Surrogate-model predictions for real and hypothetical materials

Task: estimate the ML-r2SCAN with HSE06's shift result for glassy Ag0.67Sb0.33 (remark: a learned potential made the glass; this method failed a lab check).
Answer: predicted Tauc gap 1.24 eV

Q: What does ML-r2SCAN+rVV10 give for Te0.76Hf0.24 glass (remark: a learned potential made the glass)?
A: The energy of formation ΔEf is -0.45 eV atom⁻¹.

Task: estimate the ML-DFT-r2SCAN result for Ag3 Al4 Mg1 Sr2 [P-4m2, #115].
Answer: formation energy -0.23 eV atom⁻¹

Q: What does ML-DFT-HSE06 give for a (10-11)-oriented surface of O6 Sr1 Te2 [P-31m, #162] (from the bulk band edges)?
A: The IP is 6.66 eV.

Task: estimate the ML-DFT-r2SCAN result for Al5 Ca4 Ni3 [R-3m, #166].
Answer: formation energy -0.36 eV atom⁻¹

Q: What does ML-r2SCAN+rVV10 give for R-3m Ti5Al2C3(0001) on Pm-3n V3Si(110) (remark: this method failed a lab check)?
A: The interface separation energy is 4.43 J/m².

Q: What does ML-HSE06+SOC give for InP/In0.5Al0.3125Ga0.1875As0.875P0.125, (001) orientation, at the in-plane lattice constant of In0.875Ga0.125P (remark: this method failed a lab check)?
A: The valence band offset of the first layer with respect to the second layer is -0.23 eV.

Q: What does ML-HSE06+SOC give for Si0.3125Ge0.6875/Si0.28125Ge0.71875 on Ge(001) (remark: this method failed a lab check)?
A: The conduction band offset of the second layer with respect to the first layer is 0.03 eV.